Neural-network predictions for known or invented materials (not simulated directly)

1. B<sub>13</sub>H<sub>14</sub>N<sub>4</sub>OS in #4: ML-r2SCAN+rVV10 shifted to the HSE06 gap birefringence at long wavelengths 0.114
2. SrSb2F8 in P-1: ML-r2SCAN+rVV10 shifted to the HSE06 gap birefringence at long wavelengths 0.070
3. C<sub>4</sub>H<sub>4</sub>Li<sub>2</sub>O<sub>6</sub> in #14: ML-r2SCAN+rVV10 shifted to the HSE06 gap birefringence at long wavelengths 0.144
4. AgPdF6 in P-1: ML-r2SCAN shifted to the HSE06 gap birefringence at long wavelengths 0.206
5. (NO)(PF6) in Pc: ML-r2SCAN+rVV10 shifted to the HSE06 gap birefringence at long wavelengths 0.144
6. Sr<sub>2</sub>Mn<sub>2</sub>AsP<sub>3</sub>O<sub>16</sub> in #1: ML-r2SCAN+U shifted to the HSE06 gap birefringence at long wavelengths 0.163
7. SbW<sub>3</sub>O<sub>2</sub>F<sub>14</sub> in #2: ML-r2SCAN+U+rVV10 shifted to the HSE06 gap birefringence at long wavelengths 0.40
8. ZnTa<sub>2</sub>F<sub>12</sub> in #2: ML-r2SCAN+rVV10 shifted to the HSE06 gap birefringence at long wavelengths 0.0134
9. Li<sub>4</sub>PbGeO<sub>6</sub> in #5: ML-r2SCAN shifted to the HSE06 gap birefringence at long wavelengths 0.069
10. Gd<sub>4</sub>Mg<sub>2</sub>Ag<sub>4</sub>Pb<sub>5</sub>S<sub>20</sub> in #9: ML-r2SCAN shifted to the HSE06 gap birefringence at long wavelengths 0.072
11. Pb<sub>2</sub>CaS<sub>3</sub> in #164: ML-r2SCAN+rVV10 shifted to the HSE06 gap birefringence at long wavelengths 0.036
12. LaCuW2O8 in P2/c: ML-r2SCAN shifted to the HSE06 gap birefringence at long wavelengths 0.246
13. ZnInAsSe in R3m: ML-r2SCAN shifted to the HSE06 gap birefringence at long wavelengths 0.067
14. GdZnAsO6 in C2: ML-r2SCAN+U shifted to the HSE06 gap birefringence at long wavelengths 0.076
15. rhombohedral I6 Li2 Rb1 Sb1 in R-3, no. 148: ML-r2SCAN shifted to the HSE06 gap with spin–orbit coupling birefringence at long wavelengths 0.047
16. Ba<sub>2</sub>Gd(BO<sub>3</sub>)<sub>2</sub>Br in #11: ML-r2SCAN shifted to the HSE06 gap birefringence at long wavelengths 0.040